Neural-network predictions:

When the Ga(010)/LaOBr(001) interface is calculated with ML-r2SCAN+rVV10 (remark: this method failed a lab check), the work of separation is 0.2 J/m².